Estimates, from a fitted model

# ML-estimated bulk modulus [gigapascals]; ML-estimated volume per atom [Å³ per atom]; ML-estimated Debye temperature θ_D [kelvin]; ML-estimated polycrystalline shear modulus [GPa]
Eu$_{0.05}$O$_3$Sr$_{0.95}$Ti = 171 11.9 517 108
Zr$_3$C$_4$ = 212 12.6 668 144
PdRhCoCr = 186 13.3 399 92
Cu$_3$C [Pnma] = 137 11.3 349 51
Al1.77ZnB0.23O4 = 202 9.4 739 105
SrP$_6$ = 32.6 22 293 20.1
Ag$_2$CaCO$_4$ [C222$_1$] = 70 13.1 260 18.6
Fe$_4$Ag = 123 13.3 331 52
Sc$_3$Bi$_4$Au$_3$ [I-43d] = 86 23 199 33.7
Sr$_2$Si$_2$CRe$_2$ = 101 20 276 50
Y$_3$Fe$_2$Al$_3$O$_{12}$ = 177 11.1 661 91
Ba(GaGe)$_2$ = 54 23 272 29.9
Ga$_{13}$N$_2$ = 68 18.1 294 40.9
Cd$_{0.94}$Mn$_{0.06}$O$_2$H$_2$ [P-3m1] = 42.8 9.8 315 20.5
Ce$_{0.6}$La$_{0.4}$ = 22.3 35 133 13.1
Pb$_{0.7}$Ba$_{0.3}$O$_{1.968}$ = 80 16.1 250 32.2
Ti$_{0.75}$Fe$_{1.25}$O$_3$ = 151 10.9 507 55
Ag$_{15}$Ge$_4$ = 94 17.0 207 26.0
Al4SnC4 = 151 12.6 622 93
ZrW$_{0.4}$Te$_{1.6}$O$_8$ = 96 13.1 433 62
ReFeIrRh = 292 13.5 395 158
Cr$_{0.03}$V$_{0.97}$ = 163 13.7 397 44.3
Ni$_3$Dy$_2$O$_6$ = 164 11.3 446 75
C6Te = 38.9 14.0 359 31.9
CaSbRh = 88 22 276 39.4
Cr$_4$InHO$_8$ = 205 9.9 564 83
NaRh$_2$ = 133 16.4 307 49.2
LaMn$_2$Bi$_2$ [P-3m1] = 45.1 28 183 22.9
Tb$_2$O = 90 20 292 50.0
AsSe$_2$ = 17.0 26 166 11.5
CaRhGe$_3$ = 87 19.1 269 30.4
Sr(GaS$_2$)$_2$ = 40.9 24 290 24.3